Estimates from a network trained on simulations

Q: What does ML-r2SCAN+rVV10 give for TlSe$_{2}$O$_{5}$ [C2/c] (for T = 300 K)?
A: The isotopically pure lattice thermal conductivity is 0.91 W/(m K).

Q: What does ML-r²SCAN give for the Ta/InAlP$_{2}$(001) interface?
A: The interface energy is -0.18 J/m².

Task: estimate the ML-r2SCAN+rVV10 result for CrO$_{2}$(110) (P4$_{2}$/mnm) covered by Pt(100) (Fm$\bar{3}$m) (remark: this method failed a lab check).
Answer: work of separation 1.98 J/m²

Q: What does ML-r²SCAN give for the point defect V$_{Bi}^{0}$ in BiLi$_{2}$Th$_{5}$ [I4/mcm] (Bi-rich limit)?
A: The formation energy is 3.59 eV.

Q: What does ML-r2SCAN+rVV10 give for SrAuGaSe3 [P4cc] (at 300 K)?
A: The isotopically pure lattice thermal conductivity is 0.60 W/(m K).

Task: estimate the ML-r²SCAN result for ZrInSbO$_{6}$ (11$\bar{2}$0) [P6$_{3}$22].
Answer: ionization potential 7.30 eV

Q: What does ML-r2SCAN+rVV10 give for the Pt(001)–WB(112) interface (remark: this method failed a lab check)?
A: The work of separation is 4.66 J/m².

Task: estimate the ML-r2SCAN+rVV10 result for AgSrSb [P6$_{3}$/mmc] (remark: without LO-TO splitting).
Answer: highest zone-center phonon 159 cm-1

Q: What does ML-r²SCAN give for V6SbP [Pmna]?
A: The mean linear thermal expansion at 300 K is 8.1 ppm/K.

Q: What does ML-HSE06 give for ZrGdRbO$_{4}$ [P$\bar{4}$2$_{1}$m]?
A: The predicted band gap is 5.00 eV.

Q: What does ML-r²SCAN give for Ca2PtZn3Ge4 [P-4m2]?
A: The bulk modulus is 79 GPa.

Task: estimate the ML-r²SCAN result for amorphous germanium magnesium oxynitride (Mg/(Ge+Mg) = 0.42, N/(N+O) = 0.21) (remark: a learned potential made the glass).
Answer: predicted gap with tail states 2.84 eV